Estimates, from a fitted model

# ML-estimated average volume per atom [Å³]; ML-estimated enthalpy of formation ΔH_f [eV/atom]
Po4Ge3Se9Cl2: 28.7, -0.26
Ba6U3V6SiO32: 15.96, -3.1
Na4USe6N8O10: 16.57, -0.73
NiPo [P6_3/mmc]: 19.56, -0.10
K9U2SiNbO15: 17.53, -2.7
RbThW2ClO8: 17.11, -2.7
PoN: 21.1, 0.63
Li3UO2F5: 11.64, -3.2
UAs2O7: 15.43, -2.1
BaUPd2O6: 14.22, -2.3
Cs3NpSe4: 38.7, -1.5
USrSbO6F: 14.71, -2.9
UNiBi3As3O13: 14.85, -1.7
Mn3U2S9: 20.3, -1.3
Y5U5Al12Fe4Si6: 18.71, -0.57